Q: What does ML-HSE06 + SOC give for the GaSb/Mg0.75Hg0.25S heterojunction, strained to InP (001) (remark: this method failed a lab check)?
A: The hole barrier from the first layer into the second is 2.34 eV.

Task: estimate the ML-HSE06 + SOC result for the Ga0.375In0.625As/AlP0.5As0.5 heterojunction, strained to GaAs (001) (remark: this method failed a lab check).
Answer: hole barrier from the first layer into the second 0.95 eV

Q: What does ML-HSE06 + SOC give for the InP0.4375As0.5625/Al0.25In0.75P heterojunction, strained to InAs0.0625P0.9375 (001) (remark: this method failed a lab check)?
A: The hole barrier from the first layer into the second is 0.38 eV.

Q: What does ML-HSE06 + SOC give for the Ga0.1875In0.8125As/In0.4375Al0.5625As0.375P0.625 heterojunction, strained to In0.5Al0.5As (001) (remark: this method failed a lab check)?
A: The hole barrier from the first layer into the second is 0.53 eV.

Task: estimate the ML-HSE06 + SOC result for InP/AlAs0.4375Sb0.5625 on GaSb(001) (remark: this method failed a lab check).
Answer: hole barrier from the first layer into the second -0.29 eV

Q: What does ML-HSE06 + SOC give for InAs/MgSe0.9375Te0.0625 on GaSb(001) (remark: this method failed a lab check)?
A: The hole barrier from the first layer into the second is 1.39 eV.

Q: What does ML-HSE06 + SOC give for the In0.125Ga0.875As0.125Sb0.875/GaSb0.5As0.5 heterojunction, strained to InP (001) (remark: this method failed a lab check)?
A: The hole barrier from the first layer into the second is 0.42 eV.

Q: What does ML-HSE06 + SOC give for the Cd0.5625Zn0.4375Se/Al0.9375In0.0625As heterojunction, strained to GaSb (001) (remark: this method failed a lab check)?
A: The hole barrier from the first layer into the second is -0.58 eV.

Task: estimate the ML-HSE06 + SOC result for In0.5Al0.375Ga0.125As0.125P0.875/In0.0625Al0.9375As0.625P0.375 on InP(001) (remark: this method failed a lab check).
Answer: hole barrier from the first layer into the second -0.01 eV

Task: estimate the ML-HSE06 + SOC result for the MgTe0.9375Se0.0625/Mg0.375Hg0.625Te heterojunction, strained to MgTe (001) (remark: this method failed a lab check).
Answer: hole barrier from the first layer into the second -0.79 eV

Task: estimate the ML-HSE06 + SOC result for In0.6875Al0.3125P/Al0.875Ga0.125As on AlAs0.875Sb0.125(001) (remark: this method failed a lab check).
Answer: hole barrier from the first layer into the second -0.17 eV

Task: estimate the ML-HSE06 + SOC result for the Ga0.6875In0.3125P/Al0.75In0.25Sb heterojunction, strained to GaAs (001) (remark: this method failed a lab check).
Answer: hole barrier from the first layer into the second -1.27 eV

Q: What does ML-HSE06 + SOC give for the Ga0.4375In0.5625As/InP0.6875As0.3125 heterojunction, strained to InP (001) (remark: this method failed a lab check)?
A: The hole barrier from the first layer into the second is 0.24 eV.

Task: estimate the ML-HSE06 + SOC result for the Al0.5Ga0.5As0.3125Sb0.6875/GaAs heterojunction, strained to AlP (001) (remark: this method failed a lab check).
Answer: hole barrier from the first layer into the second 0.72 eV

Q: What does ML-HSE06 + SOC give for the Ga0.625Al0.375N/Al0.8125In0.1875N heterojunction, strained to GaN (10−10) (remark: this method failed a lab check)?
A: The hole barrier from the first layer into the second is 0.08 eV.

Q: What does ML-HSE06 + SOC give for In0.125Ga0.875As0.875P0.125/AlAs0.5Sb0.5 on InAs(001) (remark: this method failed a lab check)?
A: The hole barrier from the first layer into the second is 0.29 eV.

Task: estimate the ML-HSE06 + SOC result for InP0.5625Sb0.4375/In0.5Ga0.5As0.875P0.125 on In0.5Ga0.5As(001) (remark: this method failed a lab check).
Answer: hole barrier from the first layer into the second 0.51 eV

Task: estimate the ML-HSE06 + SOC result for the CdS/In0.125Al0.75Ga0.125As0.625P0.375 heterojunction, strained to GaP (001) (remark: this method failed a lab check).
Answer: hole barrier from the first layer into the second -0.94 eV

Q: What does ML-HSE06 + SOC give for the InSb0.1875As0.8125/Hg0.625Cd0.375S0.8125Te0.1875 heterojunction, strained to In0.375Al0.625Sb (001) (remark: this method failed a lab check)?
A: The hole barrier from the first layer into the second is 0.41 eV.

Q: What does ML-HSE06 + SOC give for the Al0.6875In0.3125P/Al0.875Ga0.125As0.25P0.75 heterojunction, strained to GaAs (001) (remark: this method failed a lab check)?
A: The hole barrier from the first layer into the second is -0.09 eV.

Q: What does ML-HSE06 + SOC give for the Mg0.4375Cd0.5625S/ZnTe0.25Se0.75 heterojunction, strained to Zn0.75Cd0.25Se (001) (remark: this method failed a lab check)?
A: The hole barrier from the first layer into the second is -1.36 eV.

Q: What does ML-HSE06 + SOC give for the AlP0.625As0.375/In0.5Al0.375Ga0.125P heterojunction, strained to GaAs (001) (remark: this method failed a lab check)?
A: The hole barrier from the first layer into the second is -0.06 eV.

Q: What does ML-HSE06 + SOC give for the InAs/Al0.9375In0.0625Sb heterojunction, strained to GaSb (110) (remark: this method failed a lab check)?
A: The hole barrier from the first layer into the second is -0.30 eV.

Q: What does ML-HSE06 + SOC give for the InP0.6875As0.3125/Ge heterojunction, strained to InAs (001) (remark: this method failed a lab check)?
A: The hole barrier from the first layer into the second is -0.88 eV.